Surrogate-model predictions

{"compound": "HfO2", "space_group": "Pca21", "system": "Ru interstitial in the +3 charge state, polar orthorhombic", "method": "surrogate HSE06", "migration enthalpy [eV]": 3.31}